orthorhombic RaLa3Ni2O8 in Amm2 by ML-HSE → predicted band gap 0.06 eV